Within ML-r2SCAN+rVV10, the (100) cubic Cs3SbO3 surface (space group P2_13) is found to have an ionization potential (IP) of 3.0 eV.

TaNi2 on Si (111) was studied in ML-r2SCAN with HSE06 band edges (remark: this method failed a lab check), where its n-type barrier height equals 0.5 eV.